These calculated values have been blurred a little, so none is exact

[approximate HSE06] diamond cubic silicon (Fd-3m), pair made of an interstitial Ni atom and Bi on a lattice site (Ni_i–Bi_Si): complex binding energy (> 0 is attractive) for neutral pair from neutral constituents = -0.07 eV
[approximate HSE06] rutile GeO2 (P42/mnm), Al on Ge's site next to Si on Ge's site: complex binding energy (> 0 is attractive) for (Al_Ge–Si_Ge)⁻¹ formed from Al_Ge⁻¹ + Si_Ge⁰ = 0.2 eV